Machine-learning estimates, not calculations

film of tetragonal W2B(211) on cubic NiMnSb(111); ML-r2SCAN+rVV10; W_sep 3.9 J/m2